Surrogate-model predictions

When potassium aurate (001) [Pmmm] grown on zirconia(111) [Fm$\bar{3}$m] is calculated with ML-r2SCAN+rVV10, the W$_{sep}$ is 0.29 J/m².
We ran ML-r2SCAN+rVV10 on titanium monosilicide (110) [Pnma] grown on strontium oxide (100) [Fm$\bar{3}$m] (remark: this method failed a lab check: work of separation) and found that its W$_{sep}$ is 1.08 J/m².